According to ML-r2SCAN, BaMgPd2F8 (I4/mcm) has a static dielectric constant of 6.9.